Approximate values: calculated results with some random noise added.

Approximate hybrid DFT (HSE06) | Be on Ga's site next to Li on Ga's site in wurtzite GaN (P63mc) (remark: the host may rearrange around Be_Ga–Li_Ga(+1); the host may rearrange around Be_Ga–Li_Ga(0)) | (0/+) CTL above the VBM | -0.3 eV
Our approximate hybrid DFT (HSE06) estimate of the acceptor ionization energy (-/0) for the Re-vacancy pair (Re_{W}–V_{W}) in tungstenite (WS2) (P63/mmc) is about 0.5 eV.
The approximate hybrid DFT (HSE06) value of the (2+/3+) CTL above the VBM for the Al-N pair (Al_{Zr}–N_{O}) in monoclinic ZrO2 is about 1.24 eV.
Q: What is the approximate DFT (r2SCAN) acceptor ionization energy (-/0) for the Re-vacancy pair (Re_{Mo}–V_{Mo}) in 2H-MoS2 (P63/mmc)? A: 0.12 eV.
The approximate DFT (r2SCAN) number for the (+/2+) CTL above the VBM of the C-Si pair (C_{Al}–Si_{Al}) in α-Al2O3 (R-3c) is 3.6 eV.
Going by approximate DFT (r2SCAN), the (0/+) CTL above the VBM for the B-F pair (B_{C}–F_{i}) in 4H-SiC (P63mc) should be about 0.11 eV.
Approximate hybrid DFT (HSE06) | the Ga-Ga pair (Ga_{Sn}–Ga_{Sn}) in rutile SnO2 | (2-/-) CTL above the VBM | 1.51 eV
Method: approximate hybrid DFT (HSE06); property: (2-/-) CTL above the VBM; structure: Hf on Al's site next to Zn on Al's site in wurtzite AlN (P63mc) (remark: at or just beyond a band edge in HSE06); value: about 6.1 eV.
For the In-Li pair (In_{Ga}–Li_{Ga}) in monoclinic Ga2O3, we find the approximate DFT (r2SCAN) (2-/-) CTL above the VBM to be 1.01 eV.
The approximate DFT (r2SCAN) prediction for the acceptor ionization energy (-/0) of the Hf-vacancy pair (Hf_{Si}–V_{Si}) in beta-Si3N4 (remark: Hf_Si–v_Si(0) can rearrange into a lower defect; the host may rearrange around Hf_Si–v_Si(0); the host may rearrange around Hf_Si–v_Si(-1); Hf_Si–v_Si can rearrange into a lower defect) is about 1.03 eV.
Result for the Ca-Li pair (Ca_{Al}–Li_{Al}) in wurtzite AlN (remark: the host may rearrange around Ca_Al–Li_Al(+1)), approximate PBE0 level, (0/+) CTL above the VBM: 1.25 eV.
Within approximate hybrid DFT (HSE06), the (0/2+) CTL above the VBM for the S-H pair (S_{As}–H_{i}) in zincblende GaAs (F-43m) comes to about 0.98 eV.
For the N-Si pair (N_{O}–Si_{Hf}) in ordered Hf0.5Zr0.5O2 (Pc, an ordered alloy), the (2+/3+) CTL above the VBM at the approximate hybrid DFT (HSE06) level of theory is 2.35 eV.
Using approximate PBE0, we find that the (2-/0) CTL above the VBM for the Ti-vacancy pair (Ti_{Ga}–V_{Ga}) in β-Ga2O3 is about 2.32 eV.
In the case of the Ga-Hf pair (Ga_{Al}–Hf_{Al}) in θ-Al2O3, the (-/+) CTL above the VBM from approximate DFT (r2SCAN) is about 4.5 eV.
